{"compound": "AgAuF5", "space_group": "P-1", "system": "(001)-oriented surface, from the bulk band edges", "method": "ML-DFT-HSE06", "ionization energy [eV]": 9.3}
{"compound": "AtCl2Li3", "space_group": "Imm2", "system": "(013)-oriented surface, from the bulk band edges", "method": "ML-DFT-HSE06", "ionization energy [eV]": 6.5}
{"compound": "HgBe4Se4S", "space_group": "Imm2", "system": "(100) surface, from the bulk band edges", "method": "ML-DFT-r2SCAN", "ionization energy [eV]": 5.8}
{"compound": "C3NY5", "space_group": "P63mc", "system": "(11-20)-oriented surface, from the bulk band edges", "method": "ML-DFT-r2SCAN", "ionization energy [eV]": 2.7}